amorphous Si$_{0.8}$Al$_{0.2}$O$_{1.9}$/InP
functional: ML-r2SCAN with hybrid band edges
remark: a learned potential made the glass; this method failed a lab check
conduction band offset (Si$_{0.8}$Al$_{0.2}$O$_{1.9}$ minus InP): 4.37 eV

F$_{21}$Fr$_{2}$Pa$_{3}$Rb$_{4}$ (space group No. 146)
functional: ML-r2SCAN meta-GGA
static dielectric constant: 7.6

β-ZrMo$_{2}$O$_{8}$(001)/tetragonal InGaP$_{2}$(100) [zincblende (110)] interface
functional: ML-r2SCAN+rVV10
remark: this method failed a lab check
work of separation: 0.57 J/m²

NaLiSb2Se4 (space group Imma)
functional: ML-r2SCAN+rVV10
bulk modulus K: 45.2 GPa

Fe2P-structured Pd$_{2}$Si(0001)/Cd(0001) interface
functional: ML-r2SCAN+rVV10
remark: this method failed a lab check
work of separation: 1.89 J/m²

amorphous aluminum strontium lanthanum oxide (Sr/(Al+Sr+La) = 0.18, La/(Al+Sr+La) = 0.12)
functional: ML-r2SCAN with HSE06's shift
remark: a learned potential made the glass; this method failed a lab check
estimated optical band gap (Tauc): 5.88 eV

NiMnN2 (space group P4122), neutral N vacancy, N-rich
functional: ML-r2SCAN meta-GGA
defect formation energy: 0.73 eV

tetragonal ZnSnAs$_{2}$(110)/orthorhombic RuP$_{2}$(010) interface
functional: ML-r2SCAN+rVV10
remark: this method failed a lab check
work of separation: 1.37 J/m²

Ga$_{2}$MgN$_{4}$Si (space group No. 31), V$_{N}^{0}$ defect, N-rich regime
functional: ML-r2SCAN meta-GGA
defect formation energy: 4.87 eV

K3UAs4 (space group P-3m1), interstitial U
functional: ML-r2SCAN+rVV10 with HSE06 band edges
remark: further charges may be stable
charge-state transition level (0/1-) referenced to the VBM: 1.08 eV

tetragonal Ba$_{4}$Sb$_{2}$O(101)/trigonal SiO$_{2}$(01-11) junction, fit 2
functional: ML-r2SCAN+rVV10 with HSE06 band edges
valence-band offset (Ba$_{4}$Sb$_{2}$O minus SiO$_{2}$): 5.33 eV

Ba$_{3}$O$_{9}$Sn$_{2}$Zr (space group No. 12)
functional: ML-r2SCAN+U and HSE06
static dielectric constant: 23.8

fluorite-structured SrF$_{2}$(110)/Mo(110) interface
functional: ML-r2SCAN+rVV10 with HSE06 band edges
n-type Schottky barrier height: 3.02 eV

O$_{6}$RhSc$_{3}$ (space group No. 31)
functional: ML-r2SCAN+rVV10
isotopically pure average lattice thermal conductivity at room temperature (r2SCAN, BTE): 8.3 W/m-K

SrV4O10 (space group P-1), (001) surface
functional: ML-r2SCAN meta-GGA
surface energy: 0.65 J/m²

Ga$_{0.1875}$Al$_{0.8125}$N/Ga$_{0.625}$In$_{0.375}$N heterojunction, strained to In$_{0.0625}$Ga$_{0.9375}$N (10−10)
functional: ML-HSE06 with spin–orbit coupling
remark: this method failed a lab check
conduction-band offset (In$_{0.375}$Ga$_{0.625}$N minus Al$_{0.8125}$Ga$_{0.1875}$N): -1.58 eV

Ag (space group Fm-3m), dilute Mo solute
functional: ML-r2SCAN meta-GGA
solution energy relative to the elemental solute: 2.63 eV

P$_{2}$Se$_{2}$Zn$_{5}$ (space group No. 215)
functional: ML-HSE06 hybrid DFT
estimated E$_{gap}$: 1.51 eV

Cu$_{2}$HgIn$_{2}$S$_{5}$ (space group No. 8), Tb$_{Hg}$ defect
functional: ML-r2SCAN with HSE06 band edges
remark: further charges may be stable; 4f levels left out
charge-state transition level (1+/0) referenced to the VBM: 0.71 eV

Ti3NbAu2 (space group P-3m1), (10-10) surface
functional: ML-r2SCAN meta-GGA
surface energy: 2.03 J/m²

CsI$_{6}$U (space group No. 148), (3-2-12) slab
functional: ML-r2SCAN+U
E$_{vac}$ − E$_{VBM}$: 6.37 eV

F$_{6}$GaInNa$_{2}$ (space group No. 146)
functional: ML-r2SCAN meta-GGA
hole mass: 4.1 m_0

amorphous NdHoO$_{3}$/1L-MoTe$_{2}$
functional: ML-r2SCAN with hybrid band edges
remark: a learned potential made the glass; this method failed a lab check; 4f levels left out
conduction band offset (NdHoO$_{3}$ minus MoTe$_{2}$): 2.86 eV

Be$_{4}$P$_{4}$Si (space group No. 215)
functional: ML-r2SCAN meta-GGA
bulk modulus K: 97 GPa